V₅Si₃ (110) on InN (0001)A by ML-r2SCAN+rVV10 with HSE06 band edges (remark: this method failed a lab check) => n-type Schottky barrier height -0.7 eV
monolayer HfS2 on NbC(100) by ML-r2SCAN+rVV10 with HSE06 band edges (remark: this method failed a lab check) => n-type Schottky barrier height 0.3 eV
YAl₇N₈ (P4̄m2) by ML-r2SCANh => static dielectric constant ε_0 9
LiIO2F2 (Cmcm) by ML-DFT (r2SCAN) => predicted band gap 4.8 eV
Cd3SeS2 (Cc), Se vacancy by ML-DD-RSH-CAM (remark: further charges may be stable) => charge-state transition level (0/-) referenced to the VBM 2.7 eV
BaMn₂SbP (I4mm) by ML-DFT (r2SCAN) => predicted band gap 0.4 eV
TiRh₅Zn₂ (I4/mmm), (0 0 1) facet by ML-DFT (r2SCAN) => work function φ 4.3 eV
RbCu₃Sn₂O₆ (C2/m) by ML-DFT (r2SCAN) => K_0 102 GPa